ML-r²SCAN gives tetragonal ZnPt₆Mn (space group P4/mmm) a Drude plasma frequency of 5.49 eV.
ML-r2SCAN+rVV10 with HSE06 band edges predicts that tetragonal WSi₂ (101) deposited on α-BiNbO₄ (100) (remark: this method failed a lab check) has a Schottky barrier height for electrons of 0.96 eV.
ML-r²SCAN predicts that tetragonal Ca₃Ge₂O₇ (space group I4/mmm) has a static dielectric constant ε0 of 21.5.
ML-HSE predicts that a (010)-oriented surface of monoclinic YClO₄ (space group P2/c) (from the bulk band edges) has an ionization energy of 8.49 eV.
ML-r2SCAN+rVV10 predicts that the (001) surface of Ga2PdRh3Au2 (space group P4/mmm) has a vacuum work function of 5.05 eV.
ML-r²SCAN predicts that tetragonal Al₂CuZnLa (space group I4̄m2) has a Drude plasma frequency of 5.25 eV.
ML-r²SCAN predicts that monoclinic YKCs₂H₆ (space group P2₁/c) has an effective mass of holes of 2.49 m_0.
ML-r2SCAN+rVV10 predicts that trigonal Pd₂Hg₂SrSe₂O₁₄ (space group P3̄1c) has a bulk modulus of 107 GPa.
ML-r2SCAN+rVV10 with HSE06 band edges predicts that fcc Pd (110) deposited on cubic InAs (110) (remark: this method failed a lab check) has a Schottky barrier height for electrons of -0.26 eV.
ML-r²SCAN gives Ag3TaF8 (space group C222) (remark: without LO-TO splitting) a top zone-centre optical mode of 653 cm-1.
ML-r²SCAN predicts that HfCoGe (space group P-6m2) has a bulk resistivity at room temperature of 47 μΩ cm.
ML-r2SCAN+rVV10 predicts that the IrO₂ (110)/monolayer PtSe₂ contact has a Wad (unrelaxed) of 0.77 J m⁻².
ML-r2SCAN+rVV10 with HSE06 band edges predicts that a hexagonal Si₃N₄ (0001)/cubic NaCl (100) stack has a barrier height for holes going from Si₃N₄ to NaCl of 2.60 eV.
ML-r2SCAN+rVV10 predicts that an Al₃Sc (111) coating on LaInO₃ (010) (remark: this method failed a lab check) has a work of separation of 2.65 J m⁻².
ML-HSE gives Pr substituting for Sr in monoclinic SrCa₂O₆ (space group C2/c) (remark: further charges may be stable; 4f levels left out) a (+/0) thermodynamic transition level above the valence band edge of 3.37 eV.
ML-HSE06 with spin–orbit coupling predicts that the Al₀.₅In₀.₅As–In₀.₈₁₂₅Ga₀.₁₈₇₅As₀.₆₈₇₅P₀.₃₁₂₅ heterointerface on InAs₀.₀₆₂₅P₀.₉₃₇₅(001) (remark: this method failed a lab check) has a barrier height for holes going from In₀.₅Al₀.₅As to In₀.₈₁₂₅Ga₀.₁₈₇₅As₀.₆₈₇₅P₀.₃₁₂₅ of -0.18 eV.
an ML model of a learned potential predicts that Mg-Al-Ta-Si-O glass (cation ratio Mg:Al:Ta:Si = 51:23:18:8) has a mass per unit volume of 4.29 g/cm3.
ML-r2SCAN+rVV10 predicts that the neutral Sc vacancy in tetragonal Ni₅ScP (space group P4/mmm) (Sc-rich) has a ΔEf of 4.06 eV.
ML-RPBE predicts that the (110) surface of Li3TbPd8Mg4 (space group Pm-3m) has an E_ads(O) from RPBE of -0.45 eV.
ML-r2SCAN with HSE06 band edges gives 4H-SiC (0001̄) contacted by Pd₂Ge (remark: this method failed a lab check) a Schottky barrier height for electrons of 1.13 eV.
an ML model of a dielectric-dependent hybrid with spin–orbit coupling predicts that the PbTiO₃–PbTi₀.₇₅Hf₀.₂₅O₃ heterointerface on CaTiO₃(001) (remark: this method failed a lab check) has a barrier height for holes going from PbTiO₃ to PbHf₀.₂₅Ti₀.₇₅O₃ of 0.02 eV.
ML-r2SCAN+rVV10 predicts that the (110) surface of CaCe2Se4 (space group I-42d) has a surface energy of 0.85 J m⁻².
ML-PBEsol with spin–orbit coupling predicts that cubic Pd₃Ti (space group Pm3̄m) has a bulk resistivity at room temperature of 21.3 μΩ cm.
ML-r2SCAN+U predicts that rhombohedral MnCo₃O₈ (space group R3̄m) has a shear modulus of 54 GPa.